ML estimates for possibly hypothetical materials (not simulated directly):

Pt4Au3Ga in R-3c, (11-20) surface by ML-r²SCAN => work function φ 5.16 eV
LiV2Al2C in P63/mmc, (0001) surface by ML-r²SCAN => work function φ 3.03 eV
ZnSb2(111) in Fm-3m by ML-r²SCAN => work function φ 4.53 eV
Hf2ZrTiIr2(114) in I4/mmm by ML-r²SCAN => work function φ 3.86 eV